Ba₃CrIn₂Ni₅Ir in #47 by ML-DFT-r2SCAN => Im ε_inter at ħω = 2 eV 15.6
BaSc₄Sb₅ in #71 by ML-r2SCAN+rVV10 => Im ε_inter at ħω = 3 eV 11.7
Mn₃Ag₄Ru₂O₁₄ in #12 by ML-DFT-r2SCAN => interconnect figure of merit ρλ 52.8 ×10⁻¹⁶ Ω m²
Cu₄BiAs₁₀ in #160 by ML-DFT-r2SCAN => electrical resistivity times electron mean free path (ρ·λ) for transport along the best axis 26.8 ×10⁻¹⁶ Ω m²
Cu₂NiSe₃ in #11 by ML-r2SCAN+rVV10 => dip position in the reflection spectrum 431 nm
Ta₄Hf₃Cr₂ in #12 by ML-DFT-r2SCAN => average sound velocity 2.19 km/s
Pt₅AgZn₄ in #107 by ML-DFT-r2SCAN => Im ε_inter at ħω = 1.25 eV 17.4
KPtGe2 in Cmcm by ML-DFT-r2SCAN => LSPR quality factor −ε′/ε″ (λ = 633 nm) 0.14